These calculated values have been blurred a little, so none is exact

[approximate HSE] C-type yttrium oxide, complex of Ge replacing Y and N replacing O (GeY–NO): charge-state transition level (0/2−) referenced to the VBM = 4.47 eV